# Neural-network predictions for possibly hypothetical materials (not first-principles results)

Compound  Space group  System  Theory  Remark  Result
a-Ta2O5–GeO2–HfO2 (35.1 mol% Ta2O5, 39.2 mol% GeO2, 25.7 mol% HfO2)  -  -  ML-r2SCAN+rVV10  a learned potential made the glass  Young's modulus 87 GPa
(02-21)-oriented Sr3CaMg8(AsO4)8 surface  P-3  -  ML-DFT (r2SCAN)  -  surface energy 0.93 J/m2
CsY2AlGa2H16  R-3m  -  ML-DFT (r2SCAN)  -  formation energy -0.28 eV/atom
Sc4Sn3Te  Cmmm  -  ML-DFT (r2SCAN)  -  phonon-limited resistivity at 300 K 26.7 μΩ cm
CsH2S3  P1  -  ML-r2SCAN+rVV10 and HSE06  -  electronic permittivity 3.22
K2NaAlO3  C2/m  -  ML-hybrid DFT (HSE06)  -  estimated band gap 4.62 eV
Rb2Cr3MoF12  P-42m  -  ML-r2SCAN+U  -  plasma frequency 0.84 eV
(120)-oriented ordered Hf0.5Ti0.5Ge surface  Pmn21  -  ML-DFT (r2SCAN)  -  adsorption energy of H by r2SCAN -0.15 eV
Cd4Hg4SbAs7  F-43m  neutral V(Hg) defect, under mercury-rich conditions  ML-r2SCAN+rVV10  -  formation energy 0.92 eV
Mn  P4132  dilute Al solute  ML-DFT (r2SCAN)  -  heat of solution from its element -0.66 eV
(10-14)-oriented Zr2CAs surface  R-3m  -  ML-RPBE  -  adsorption energy of C by RPBE 2.73 eV
Pb on ZnO(0001)  -  -  ML-DFT (r2SCAN)  -  interface energy 0.84 J/m²
calcium stannate/strontium titanate heterojunction on a (001) PrScO3 substrate  -  -  an ML model of a dielectric-dependent hybrid + SOC  this method failed a lab check  hole barrier from the first layer into the second -1.09 eV
Fd-3m La2Zr2O7(110) on Fm-3m Tl2PtCl6(110)  -  -  ML-r2SCAN+rVV10 with HSE06 band edges  -  valence offset (film less substrate) 0.59 eV
Ca2Hf5O12  P-1  -  ML-hybrid DFT (HSE06)  -  estimated band gap 6.07 eV
VCuGe  Pnma  (201) surface  an ML model of the study of adsorption in HSE06+D4 (starting from r2SCAN's structures)  -  adsorption energy of N by HSE06+D4 -0.81 eV